Estimated by a model fitted to DFT

Formula  Case  Functional  Migration barrier [eV]
monoclinic zirconia  vanadium hopping between interstitial positions, q = +1  ML-DFT (r2SCAN)  2.63